Crystal, Space group, System, Theory, Remark, Result
amorphous Ge59Cu41 oxide, -, -, ML-r2SCAN+rVV10, a learned potential made the glass, material density 4.48 g/cm^3
NbRuSrBaO6, P-1, (2 1 -1) slab, ML-DFT (r2SCAN), -, E_surf 1.32 J/m2
tantalum in ruthenium at 700 K, -, -, ML-DFT (r2SCAN), -, segregation free energy at grain boundaries (ΔF_seg) -0.25 eV
crystalline Mo3AlN4/amorphous HfO2 interface, -, -, ML-DFT (r2SCAN), a learned potential made the glass, ideal work of separation with unrelaxed surfaces 2.44 J/m2
amorphous Al49La39Mg12 oxide, -, -, ML-r2SCAN with HSE06's shift, a learned potential made the glass; this method failed a lab check, estimated Tauc bandgap E_g 5.70 eV
BiS2(10-1)/BaMg2As2(10-11) interface, -, -, ML-r2SCAN+rVV10, this method failed a lab check, work per unit area to separate the interface into two free surfaces 0.79 J/m2
GaAlSbAs, Cccm, -, ML-r2SCAN and r2SCAN+rVV10, -, electronic dielectric constant 11.1
Sc7Ca6N14, P6_3, -, ML-DFT-PBEsol, -, modulus of rigidity (G) 62 GPa
BaTiO3/LaAlxY1−xO3 (x = 0.5) interface (substrate: PbTiO3(001)), -, -, an ML model of a dielectric-dependent hybrid + spin-orbit coupling, this method failed a lab check, CBO (LaAl0.5Y0.5O3 − BaTiO3) 3.23 eV
a-Ge0.23Si0.14As0.29Se0.34, -, -, ML-r2SCAN+rVV10, a learned potential made the glass, formation energy E_f -0.09 eV atom⁻¹
GaAs/GaP interface (substrate: GaP(001)), -, -, ML-HSE06 + spin-orbit coupling, this method failed a lab check, VBO (GaAs − GaP) 0.72 eV
In2Si2O7(110)/TiW(111) [bcc (111)] interface, -, -, ML-r2SCAN+rVV10, this method failed a lab check, work per unit area to separate the interface into two free surfaces 3.35 J/m2
InGePO6, P4_2nm, -, ML-r2SCAN+rVV10, -, formation energy -1.98 eV atom⁻¹
ScS(100)/InP(111)B interface, -, -, ML-r2SCAN+rVV10, this method failed a lab check, work per unit area to separate the interface into two free surfaces 1.17 J/m2
SO, P-4, -, ML-r2SCAN and r2SCAN+rVV10, -, electronic dielectric constant 3.34
Al3Sc(111) on LiCl(110) (rock salt structure), -, -, ML-r2SCAN+rVV10 with HSE06 band edges, -, Schottky barrier height for electrons 3.56 eV